# Learned estimates of DFT results for possibly hypothetical materials

Q: What does ML-r²SCAN+rVV10 give for CsInS2 (P6_3/mmc)?
A: The static k value is 12.6.

Q: What does ML-r²SCAN+rVV10 give for TiN (001) in contact with VN (110) (remark: this method failed a lab check)?
A: The work of separation (WoS) is 2.51 J m⁻².

Task: estimate the ML-r²SCAN+rVV10 with HSE06 band edges result for Au (111) in contact with Li2SiO3 (100).
Answer: electron Schottky barrier 4.54 eV

Task: estimate the ML-r²SCAN+rVV10 result for NH4W(N2H5)S4 (Pnma).
Answer: m_e* 1.75 m0

Q: What does ML-r²SCAN+rVV10 give for Au(111) on Ti-ended Ti2SnC(0001) (211 MAX structure) (remark: this method failed a lab check)?
A: The work of separation (WoS) is 4.35 J m⁻².

Q: What does ML-RPBE give for the Co2Nb4S13(100) surface (C2/m)?
A: The E_ad of H using RPBE is 0.11 eV.

Q: What does ML-r²SCAN+rVV10 give for NaCdI3 (Cmc2_1)?
A: The static k value is 7.1.

Task: estimate the ML-r²SCAN+rVV10 with HSE06 band edges result for the Pd (111)/monolayer InSe junction (remark: this method failed a lab check).
Answer: electron Schottky barrier 0.65 eV

Task: estimate the ML-r2SCAN meta-GGA result for Ca3Ga4In7 (C2/m).
Answer: shear modulus 21.1 GPa

Task: estimate the ML-r²SCAN+rVV10 result for amorphous Ge26Si18Se56 (remark: a learned potential made the glass).
Answer: mass density 4.03 g/cm³

Task: estimate the ML-DD-RSH-CAM result for vanadium substituting for Zr in MgZrN2 (I4_1/amd) (remark: further charges may be stable).
Answer: transition level ε(+/0) measured from the VBM 0.61 eV

Task: estimate the ML model of a dielectric-dependent hybrid with spin–orbit coupling result for the CaSnO3–K0.5Na0.5SbO3 heterointerface, pseudomorphic on KTa0.5Nb0.5O3(001) (remark: this method failed a lab check).
Answer: conduction band offset (K0.5Na0.5SbO3 relative to CaSnO3) -2.65 eV

Q: What does ML-r2SCAN meta-GGA give for Fe3Ga2Si3 (P-1) (at 300 K)?
A: The isotopically pure lattice thermal conductivity is 6.7 W m⁻¹ K⁻¹.

Task: estimate the ML-r²SCAN+rVV10 result for the (112) surface of Ca3SiAs4 (Pnma).
Answer: ionization potential 4.05 eV

Q: What does ML-r²SCAN+rVV10 give for the Pb (111)/monolayer WSi2N4 junction?
A: The unrelaxed interfacial cleavage energy is 0.31 J m⁻².

Q: What does ML-r2SCAN meta-GGA give for amorphous 51.9HfO2·23.5Al2O3·24.7TiO2 (remark: a learned potential made the glass)?
A: The static dielectric constant is 16.6.